compound & space group & method & reflectance (650 nm) [%] \\
\hline
Y5BeZn4 & P4/mmm & ML-r2SCAN & 50.3 \\
tetragonal BaPt₂Cu₄ & I4/mmm, #139 & ML-r2SCAN & 54.0 \\